Surrogate-model predictions

Compound  Theory  Remark  Interface separation energy [J/m^2]
α-Nd2S3(101)/cubic ZnSe(110)  ML-estimated r2SCAN+rVV10  -  0.5
antifluorite Li2O(111)/trigonal Ag2BaS2(0001)  ML-estimated r2SCAN+rVV10  -  0.5
cubic CdSe(110)/tetragonal MgSiAs2(100)  ML-estimated r2SCAN+rVV10  -  0.8
I4/mcm Ir3Si(101) on P42/mnm MgSb2O6(001)  ML-estimated r2SCAN+rVV10  this method failed a lab check: work of separation  2.7